{"formula": "crystalline Hf3BaC4 on amorphous Al2O3", "xc": "ML-DFT (r2SCAN)", "remark": "a learned potential made the glass", "work of adhesion W_ad for rigid separation [J m-2]": 2.7}
{"formula": "In4B6O15", "sg": "R3", "xc": "ML-DFT (r2SCAN)", "electron effective mass m* [m_e]": 0.6}
{"formula": "In2Mg3La", "sg": "C2/m", "xc": "ML-DFT (r2SCAN)", "K_0 [GPa]": 48}
{"formula": "AuPd2La", "sg": "R-3m", "case": "(10-11) slab", "xc": "ML-DFT-PBEsol", "work function [eV]": 3.2}